Task: estimate the ML-PBEsol + SOC result for YGa (Pm-3m, #221).
Answer: electron-phonon resistivity at 300 K 34.3 uOhm cm

Q: What does ML-r2SCAN give for La2Al8Fe4Os (P1)?
A: The orientation-averaged linear expansion coefficient α(300 K) is 10.1 ×10⁻⁶ K⁻¹.

Q: What does ML-HSE06 + SOC give for the AlGaAs (Al content 6.25%)–In0.5625Al0.0625Ga0.375P heterointerface on GaAs(001) (remark: this method failed a lab check)?
A: The valence-band edge of Al0.0625Ga0.9375As above that of In0.5625Al0.0625Ga0.375P is 0.44 eV.

Task: estimate the ML-r2SCAN result for MgNiRuSi (F-43m, #216).
Answer: ΔEf -0.39 eV per atom

Task: estimate the ML-r2SCAN result for Ba4Mg(CN2)4F2 (I-4, #82).
Answer: bulk modulus B 57 GPa

Task: estimate the ML model of the study of adsorption in HSE06+D4 (starting from r2SCAN's structures) result for a (111) slab of CsLi2TlTiO4 (P-1, #2).
Answer: OH adsorption energy (HSE06+D4) 1.06 eV

Q: What does ML-r2SCAN give for a (1-23) slab of Zr2Ru5Zn (P-1, #2)?
A: The work function Φ is 4.36 eV.

Task: estimate the ML-r2SCAN+rVV10 result for La2AgGeSe5 (Cmc21, #36).
Answer: ωp 2.08 eV

Task: estimate the ML-r2SCAN+rVV10 result for C14H5BO5S2W (P-1, #2).
Answer: predicted band gap Eg 1.73 eV

Task: estimate the ML-HSE06 + SOC result for the AlGaSb (Al content 81.25%)–GaSb heterointerface on InAs0.8125Sb0.1875(001) (remark: this method failed a lab check).
Answer: conduction-band edge of GaSb above that of Al0.8125Ga0.1875Sb -0.53 eV

Task: estimate the ML-r2SCAN+rVV10 result for CrPt6Cu (Fm-3m, #225).
Answer: predicted band gap Eg 0.00 eV

Q: What does an ML model of a learned potential give for amorphous Al27.8Si6.7Mg5.2O60.3?
A: The density (d) is 2.79 g cm⁻³.

Q: What does ML-r2SCAN+rVV10 give for CuZn(110) on MgAl2O4(001) (spinel structure) (remark: this method failed a lab check)?
A: The separation work is 0.58 J/m2.

Task: estimate the ML-r2SCAN result for MnSi2 (P4/mmm).
Answer: orientation-averaged linear expansion coefficient α(300 K) 8.7 ×10⁻⁶ K⁻¹

Q: What does ML-PBE0 give for K3B5O8(OH)2 (C2, #5) (remark: without LO-TO splitting)?
A: The highest phonon wavenumber at q = 0 (without LO–TO splitting) is 3149 cm^-1.

Task: estimate the ML-r2SCAN+rVV10 with HSE06 band edges result for Zn on the Si site (ZnSi) in Ag2ZnSiTe4 (I-42m, #121) (growth conditions giving the lowest defect formation energy) (remark: further charges may be stable).
Answer: defect formation energy with EF halfway between the VBM and CBM 0.67 eV